Estimates from a network trained on simulations (not calculations)

| crystal | space group | case | method | defect's deepest level, from the nearer band edge [eV] |
|---|---|---|---|---|
| LaZnPO | P4/nmm | Br$_{i}$ center | ML-r²SCAN, against HSE06's band edges | 0.446 |